Machine-learning estimates, not calculations

| Compound | Method | Remark | W_sep [J/m2] |
|---|---|---|---|
| I4/mcm BaTe2(101) on Fm-3m BaO(100) | ML-estimated r²SCAN+rVV10 | - | 0.56 |
| InGaSb2(100) [zincblende (110)] with an YB2(10-10) overlayer | ML-estimated r²SCAN+rVV10 | this method failed a lab check: work of separation | 2.04 |
| Imm2 Cu2GeTe3(121) on I4122 CdAs2(110) | ML-estimated r²SCAN+rVV10 | this method failed a lab check: work of separation | 0.8 |
| Ta(110) on SiO2(001) (α-cristobalite structure) | ML-estimated r²SCAN+rVV10 | this method failed a lab check: a work of adhesion's change between two substrates | 2.98 |
| B6O(01-12) with a ZrMo2(100) overlayer | ML-estimated r²SCAN+rVV10 | this method failed a lab check: work of separation | 4.43 |
| Cu2ZnGeSe4(001) with a LaLuO3(100) overlayer | ML-estimated r²SCAN+rVV10 | - | 0.8 |
| R-3m Bi2Te2Se(0001) on P-3m1 Li2CeP2(10-11) | ML-estimated r²SCAN+rVV10 | - | 0.39 |
| Au(001) on C-ended Ti3AlC(111) (antiperovskite structure) | ML-estimated r²SCAN+rVV10 | this method has passed no lab check, and failed one on pairs that react | 3.01 |
| GaGeTe(0001) with a Na2PtO2(011) overlayer | ML-estimated r²SCAN+rVV10 | - | 0.39 |
| rhombohedral LaAlO3(01-12) with a Co2FeAl(100) overlayer | ML-estimated r²SCAN+rVV10 | this method failed a lab check: work of separation | 1.34 |
| Pr2O2Te(103) with a ZnSnAs2(110) overlayer | ML-estimated r²SCAN+rVV10 | - | 0.76 |
| Pm-3m LiTl(100) on P63/m Ti3Se4(10-10) | ML-estimated r²SCAN+rVV10 | - | 1.29 |
| P42/nmc HfO2(101) on P-3m1 SnS2(0001) | ML-estimated r²SCAN+rVV10 | - | 0.48 |
| V2B3(010) with a Nb2C(100) overlayer | ML-estimated r²SCAN+rVV10 | - | 4.78 |
| I4/mmm Cs2HgO2(101) on Pnma Sn2S3(001) | ML-estimated r²SCAN+rVV10 | - | 0.25 |
| Cu2ZnGeS4(001) with an YTaO4(001) overlayer | ML-estimated r²SCAN+rVV10 | - | 0.88 |
| Ca(100) with a LaSe(100) overlayer | ML-estimated r²SCAN+rVV10 | - | 0.75 |
| tetragonal PbTiO3(100) with a LaScO3(100) overlayer | ML-estimated r²SCAN+rVV10 | - | 1.94 |
| Fm-3m NiSi2(111) on Pnma PdSi(101) | ML-estimated r²SCAN+rVV10 | - | 2.06 |
| Ti9Se2(010) with a fcc Co(100) overlayer | ML-estimated r²SCAN+rVV10 | - | 3.48 |
| BiI3(0001) with an ε-GaSe(0001) overlayer | ML-estimated r²SCAN+rVV10 | - | 0.2 |
| BAs(111)B with a SrZnO2(100) overlayer | ML-estimated r²SCAN+rVV10 | - | 1.16 |
| Fe(110) bonded to Si-ended Mo5Si3(110) | ML-estimated r²SCAN+rVV10 | this method has passed no lab check, and failed one on pairs that react | 4.54 |
| Fm-3m ErAs(100) on Pbcn Rh2S3(100) | ML-estimated r²SCAN+rVV10 | this method failed a lab check: work of separation | 1.26 |
| AlB2(0001) with a Ni(100) overlayer | ML-estimated r²SCAN+rVV10 | - | 5.22 |
| AgScO2(11-20) with a Ta2B(211) overlayer | ML-estimated r²SCAN+rVV10 | this method failed a lab check: work of separation | 2.63 |
| I4/mmm TiAl3(001) on Fd-3m Ge(110) | ML-estimated r²SCAN+rVV10 | this method failed a lab check: work of separation | 2.67 |
| Fe(110) on B-ended MgB2(0001) (aluminium diboride structure) | ML-estimated r²SCAN+rVV10 | this method has passed no lab check, and failed one on pairs that react | 5.51 |
| Pmmn Ag3Sn(100) on Pm-3m TbHg(111) | ML-estimated r²SCAN+rVV10 | - | 1.93 |
| Zr2Se(100) with a Ni3Sn4(20-1) overlayer | ML-estimated r²SCAN+rVV10 | - | 1.86 |
| LiCl(100) with a LuNbO4(110) overlayer | ML-estimated r²SCAN+rVV10 | - | 0.65 |
| Cu(110) with a Ti5Si3(0001) overlayer | ML-estimated r²SCAN+rVV10 | - | 3.74 |